Rough figures, taken from calculations and perturbed at random

Calculations on Mn(Ga)-N(i) in wurtzite gallium(III) nitride (P63mc, No. 186) with approximate DFT-HSE06 yield a (2+/1+) double donor level above the valence band of 0.23 eV.